None of the values below was calculated or measured; each is a machine-learned estimate of what the named method would yield. Some random noise has been added.

In estimated r2SCAN, the dopant segregation energy (best interface site relative to the semiconductor interior, negative if the interface is preferred) associated with substitutional Ge on the Si site at the interface of Si(110) with an overlayer of W (remark: an idealized interface) is about 0.4 eV.
The best-site segregation energy (interface minus semiconductor interior) for one Sc atom in an interstitial position where MgPd meets Si(111) (remark: an idealized interface), according to estimated r2SCAN, is -2.1 eV.
With exchange and correlation described by estimated r2SCAN, the bulk-to-interface transfer energy (dopant energy at the best interface site minus that in the semiconductor) for the Zn_Si substitutional defect at the interface that SiGe(001) forms with LaSi2 (remark: an idealized interface) is -1.2 eV.
Turning to the Sb-on-Si substitution at the plane of contact between Ni2Ga3 and Si(110) (remark: an idealized interface), the estimated r2SCAN bulk-to-interface segregation energy amounts to -0.6 eV.
If estimated r2SCAN is used for one Hf atom in an interstitial position placed at the Gd (hcp)-on-Si(001) interface (remark: an idealized interface), the resulting best-site segregation energy is -2.50 eV.
Evaluating the solute segregation energy (energy with the dopant at its preferred interface site less that with it in the semiconductor) for Mn at an interstitial site sitting between the CoSi film and the Ge(111) surface (remark: an idealized interface) with estimated r2SCAN gives -2.3 eV.
[estimated r2SCAN] The segregation energy per dopant atom for the Mn interstitial at the interface that Si(111) forms with RhSn2 (remark: an idealized interface) is -1.6 eV.
Question: For an interstitial B atom at the LaNi3/Si(111) interface (remark: an idealized interface), what is the dopant segregation energy (positive if the dopant prefers the semiconductor interior to every interface site) in estimated r2SCAN? Answer: -3.75 eV.
Method: estimated r2SCAN; property: best-site segregation energy (interface minus semiconductor interior); structure: an extra O atom between lattice sites located at the Si(001)/BaSi boundary (remark: an idealized interface); value: -2.0 eV.
Estimated interfacial dopant segregation energy for a single Fe interstitial placed at the TiIr (relaxed from COD 1523519)-on-Si(001) interface (remark: an idealized interface) (estimated r2SCAN): -2.0 eV.
The estimated r2SCAN minimum segregation energy (interface minus semiconductor interior, at the most favourable site) for S at an interstitial site at the plane of contact between PtTe2 and Si(110) (remark: an idealized interface) is -2.2 eV.
For reference, the estimated r2SCAN best-site segregation energy for vanadium at an interstitial site where Cd meets SiGe(110) (remark: an idealized interface) is -0.5 eV.
